Estimated by a model fitted to DFT

Task: estimate the ML-r2SCAN+rVV10 result for TiO(001) (C2/m) covered by MoP(101̄1) (P6̄m2).
Answer: work of separation 2.69 J/m²

Q: What does ML-r2SCAN+rVV10 give for I4/mmm WSi2(101) on Pm-3m MgAg(110)?
A: The work of separation is 2.28 J/m².

Task: estimate the ML-r2SCAN+rVV10 result for BiInO₃(110) (Pna2₁) covered by BaNbO₃(100) (Pm3̄m) (remark: this method failed a lab check: work of separation).
Answer: work of separation 2.09 J/m²

Task: estimate the ML-r2SCAN+rVV10 result for Pt(100) (Fm3̄m) covered by Cu₂GeTe₃(121) (Imm2).
Answer: work of separation 2.9 J/m²